Machine-learning estimates, not calculations

crystal, theory, ideal work of separation [J m⁻²]
β-Ta2N (0001)/cementite-type Cr3C (010) interface, ML-estimated r2SCAN+rVV10, 6.47